# Predictions of a model fitted to DFT for known or invented materials (not first-principles results)

LaMoSc2Ga (space group Imm2) by ML-r²SCAN => largest principal plasma frequency 3.46 eV
Zr$_4$Ru$_7$P$_6$ (space group Im$\bar{3}$m) by ML-r²SCAN => R(633 nm) 53.2 %
HfNi$_4$Mn (space group C2/m) by ML-r²SCAN => volume 12.6 Å³ per atom
RuAl5 (space group I4/mcm) by ML-r²SCAN => imaginary dielectric function ε$_2$ (interband only) at 1.25 eV 20.1
Mg$_4$Nb$_6$Te$_3$Mo$_{10}$Se$_2$ (space group P1) by ML-r2SCAN+rVV10 => Young's modulus 115 GPa
amorphous silicon boron oxynitride (B/(Si+B) = 0.34, N/(N+O) = 0.14) by ML-r2SCAN with HSE06's shift (remark: a learned potential made the glass; this method failed a lab check) => n (λ = 633 nm) 1.525
K$_3$OCl (space group Pnma) by ML-r2SCAN+rVV10 => volume 25.9 Å³ per atom
KVMn2S7 (space group C2) by ML-r2SCAN and HSE06 => (k_t²)_max 1.86 %
strontium bismuth tantalate (space group Cmc2$_1$), Sr-site Li, Δμ at the growth limit of lowest defect ΔH$_f$ by ML-r2SCAN with HSE06 band edges (remark: further charges may be stable) => formation energy at the VBM for charge state 0 1.89 eV
Ta2Mn3Si4 (space group P42/m) by ML-r²SCAN (remark: probably metallic, and in good metals electrons carry most of the heat) => minimal lattice thermal conductivity (k$_{min}$) 1.26 W m-1 K-1
PdRu$_2$Al$_3$ (space group P4/mmm) by ML-r²SCAN => ⟨ε$_2$^inter⟩ (800–2500 nm) 21.3
ordered GeTe$_{0.2}$Se$_{0.8}$ (space group I4) by ML-r2SCAN+rVV10 => splitting between the lowest and second-lowest conduction bands 0.16 eV
Ca2BeAl4As5PS (space group P-1), P on As's site, in the growth that favours it most by ML-r2SCAN with HSE06 band edges (remark: further charges may be stable) => formation energy at the VBM for charge state 0 -0.03 eV
Fm-3m CaF2(110) on Pnma GeS(001) by ML-r2SCAN+rVV10 with HSE06 band edges => conduction band step from GeS to CaF$_2$ 3.64 eV
Zr$_6$MnZn$_5$ (space group P4/mmm) by ML-r²SCAN => formation energy per atom including spin-orbit coupling -0.25 eV/atom
YHf8Ga3 (space group P4/mmm) by ML-r²SCAN => real part of the relative permittivity at 633 nm -0.1